Estimates, from a fitted model

For each compound: ML-estimated Debye temperature θ_D [kelvin]; ML-estimated volume per atom V₀ [Å³]; ML-estimated total thermal conductivity [W m⁻¹ K⁻¹]
Al2Au2Yb, 210 19.36 32
O4Pd, 310 12.46 9
CdIn4P4Se, 270 26.0 7.3
AlGa12Sn5Yb3Zr5, 290 19.83 15
Al4IrLaP2, 380 18.58 13
Te2Au0.16Pd0.84, 210 24.4 14
Ba0.4NdSr0.6NiO4, 380 13.18 3.3
IrSi3Yb, 310 16.72 15
Ba0.76Sr0.24Pb3, 130 32.8 10
Cu4Hf3Sb4, 270 19.21 16
tetragonal BiCdRb [P4/nmm, No. 129], 130 36.7 1.2
GdPt5Sb, 230 17.57 12
tetragonal Al2LuMn5 [I4/mmm, No. 139], 400 15.10 11
orthorhombic HfNiSi [Pnma, No. 62], 440 14.60 7.4
PPdRh2, 290 13.50 21
ClH8N4Nb, 330 10.40 1.8
Mn0.5Co0.5Se, 220 19.34 2.6
Ga4O3, 400 14.23 4.3
B2GeIr5Mg2, 340 12.75 33
Sr5In4Bi5, 150 33.5 4.3
hexagonal B2Fe0.9Ta0.1 [P6/mmm, No. 191], 750 7.86 23
Gd4Ge6Ir2NiSn2, 260 19.79 9
Mn3O2P2Sr2, 310 16.73 2.9
CsGa2Ni2, 190 23.9 12
ScRh3B0.6C0.4, 400 13.33 20
SbSi2, 320 23.3 15
Ga2PtSr, 240 21.1 21
SrZrRe, 190 26.0 11
PrRhSi3, 380 17.48 20
Rh0.3Cr0.7OBr [Pmmn], 250 17.80 5.3
Ni0.31Co0.69, 460 10.99 130
AlB2Ni2Y, 540 12.31 25